compound, space group, method, spectral extent of optical hyperbolicity [eV]
SrCuRhSi2, I-4m2, ML-r²SCAN, 0.000
Ca₃Al₄Cr₃Ni₁₃Ge₈, #160, ML-r²SCAN, 0.000
Th₂MgCo₄Zn, #166, ML-r²SCAN, 0.000
Nb₃O₈Sn, #156, ML-r²SCAN, 0.237
CaCu₁₀Ni₅Ge₇, #139, ML-r²SCAN, 0.000
BaPt4BiAs2, P4/mmm, ML-r²SCAN, 0.000
La₃SnTe₂, #71, ML-r²SCAN+rVV10, 0.000
Ca₄Ag₃Bi, #166, ML-r²SCAN, 0.000
Ca7Zn2Co3Pd14Pt7, C2/c, ML-r²SCAN, 0.000
ScTiMo₂Cu₃, #8, ML-r²SCAN, 0.000
Sb₃Pd₉PtRh₃, #123, ML-r²SCAN, 0.000
Sr₃Au₂Zn₂P₄, #164, ML-r²SCAN+rVV10, 0.000
Pr₅Ga₃, #130, ML-r²SCAN, 0.000
Mg₈AlZn₄, #87, ML-r²SCAN, 0.000
Ti3SiC, P-4m2, ML-r²SCAN, 0.000
Ba5MnMg4, P4/mmm, ML-r²SCAN, 0.000
La₃Ir₅, #63, ML-r²SCAN, 0.000
Ti₂TaRu₃, #123, ML-r²SCAN, 0.000
Hf₂VSb₈Pd, #8, ML-r²SCAN, 0.000
Nb₄Pt₅Ir, #2, ML-r²SCAN, 0.000
MgPdZn₂, #119, ML-r²SCAN, 0.000
InSc₃, #11, ML-r²SCAN, 0.000
Mn3Pt2Sb3, Cmcm, ML-r²SCAN, 0.000
Sc2Rh3Ge5, Cmc21, ML-r²SCAN, 0.000